Estimated by a model fitted to DFT

Fm-3m ThN(100) on Im-3m V(111) by estimated r2SCAN+rVV10 -> ideal work of separation 3.4 J m⁻²
Cr(110) in contact with KCl(001) (rock salt structure) by estimated r2SCAN+rVV10 (remark: this method failed a lab check: a work of adhesion's change between two substrates) -> ideal work of separation 0.5 J m⁻²
Ti₆O(0001) (P3̄1c) on YF₃(010) (Pnma) by estimated r2SCAN+rVV10 (remark: this method failed a lab check: work of separation) -> ideal work of separation 1 J m⁻²
NbN(101̄0) (P6̄m2) on CoCr₂O₄(110) (Fd3̄m) by estimated r2SCAN+rVV10 (remark: this method failed a lab check: work of separation) -> ideal work of separation 1.6 J m⁻²
P6/mmm YSi2(10-11) on Pm-3m Sr3SnO(100) by estimated r2SCAN+rVV10 -> ideal work of separation 1.3 J m⁻²
Fm-3m MgS(100) on Pnma SrSnO3(010) by estimated r2SCAN+rVV10 -> ideal work of separation 0.9 J m⁻²
ScS(100) (Fm3̄m) on Cs₂Se₃(010) (Cmc2₁) by estimated r2SCAN+rVV10 (remark: this method failed a lab check: work of separation) -> ideal work of separation 0.7 J m⁻²
F-43m AlAs(111)A on P-3m1 Pr2O3(0001) by estimated r2SCAN+rVV10 -> ideal work of separation 1.8 J m⁻²
MgAl₂O₄(100) (Fd3̄m) on GaP(110) (F4̄3m) by estimated r2SCAN+rVV10 -> ideal work of separation 1.7 J m⁻²
YGe₃(001) (Cmcm) on MoB₂(101̄1) (R3̄m) by estimated r2SCAN+rVV10 -> ideal work of separation 3.3 J m⁻²
I4/mmm Tb2O2Te(103) on Cmc21 BaZnF4(010) by estimated r2SCAN+rVV10 -> ideal work of separation 0.9 J m⁻²
Pt(001) in contact with MoN(101̄0) (δ-MoN structure) by estimated r2SCAN+rVV10 (remark: this method has passed no lab check, and failed one on pairs that react) -> ideal work of separation 3.4 J m⁻²